Surrogate-model predictions

Formula  Symmetry  Case  Theory  Result
beta-Ga2O3  C2/m  Mn substituting for Ga paired with C on the O sublattice at nearest-neighbour distance  ML-estimated HSE06  binding energy (positive if they attract) (between neutral defects) 0.36 eV
zinc-blende AlAs  -  Fe at an Al site next to a Sb_Al substitution  ML-HSE06  equilibrium binding energy at mid-gap 0.8 eV
zinc-blende ZnS  -  Re on Zn's site next to Ti on Zn's site  estimated HSE06  defect-pair binding energy for Re_Zn(+1) + Ti_Zn(0) → Re_Zn–Ti_Zn(+1) 0.35 eV
2H-MoS2  -  Mo-on-S substitution next to As at a site normally held by S  ML-HSE06  energy released by the reaction As_S(-1) + Mo_S(+1) → As_S–Mo_S(0) 0.54 eV